Neural-network predictions for possibly hypothetical materials (not simulated directly)

According to ML-r²SCAN+rVV10 with HSE06 band edges, P-6m2 WN(10-10) on C2/m In2Si2O7(010) (remark: this method failed a lab check) has an n-type Schottky barrier height of 1.22 eV.

According to ML-r²SCAN+rVV10 with HSE06 band edges, Pm-3m MgAg(110) on Fd-3m Lu2Sn2O7(110) (remark: this method failed a lab check) has an n-type Schottky barrier height of 0.88 eV.